ML estimates (not simulated directly)

Calculations on amorphous Si-C-O (36 at.% C and 8 at.% O, balance Si, ρ = 2.331 g/cm³) with ML-r2SCAN (remark: a learned potential made the glass) yield a dielectric constant κ (static) of 12.4.